Surrogate-model predictions

We ran ML-estimated HSE06 on Y replacing Ge complexed with the Na interstitial in rutile GeO2 (No. 136) and found that its E_b (neutral pair from neutral constituents, positive if bound) is 3.69 eV.